| Crystal | Space group | Method | Result |
|---|---|---|---|
| YC4O4 | I4_1/amd, No. 141 | ML-r2SCAN | hole–LO-phonon Fröhlich coupling αh 6.0 |
| PdAu5 | Cmmm, No. 65 | ML-r2SCAN | imaginary part of the interband dielectric function at 0.5 eV 25.1 |